Surrogate-model predictions

ML-predicted r2SCAN+rVV10 run on cubic LaPt2(110) on top of hexagonal Mg(0001) finished: work of separation (WoS) = 2.4 J/m²
ML-predicted r2SCAN+rVV10 run on hexagonal Zr3Al3C5(0001) on top of cubic RuAl(110) finished: work of separation (WoS) = 3.4 J/m²